Machine-learning estimates, not calculations

monoclinic As2Se3 (010) grown on rhombohedral KBiS2 (10-14) | ML-estimated r2SCAN+rVV10 | work of separation W_sep: 0.35 J/m²
cubic NaI (110) grown on rhombohedral BiFeO3 (11-20) | ML-estimated r2SCAN+rVV10 | work of separation W_sep: 0.62 J/m²
tetragonal MnPt (110) grown on tetragonal Hf2Si (211) | ML-estimated r2SCAN+rVV10 | work of separation W_sep: 4.09 J/m²
trigonal PtTe2 (0001) grown on tetragonal Ta4N5 (001) | ML-estimated r2SCAN+rVV10 | work of separation W_sep: 1.1 J/m²
orthorhombic FeSe2 (101) grown on orthorhombic Rh2S3 (100) | ML-estimated r2SCAN+rVV10 | work of separation W_sep: 2.04 J/m²
Pd (001) on top of Al-ended Ti2AlC (0001) | ML-estimated r2SCAN+rVV10 (remark: this method has passed no lab check, and failed one on pairs that react) | work of separation W_sep: 5.14 J/m²
tetragonal TaMoN (001) grown on cubic BaNbO3 (100) | ML-estimated r2SCAN+rVV10 | work of separation W_sep: 1.45 J/m²
Zn (0001) on top of diamond-structured C (001) | ML-estimated r2SCAN+rVV10 (remark: this method failed its lab check) | work of separation W_sep: 1.61 J/m²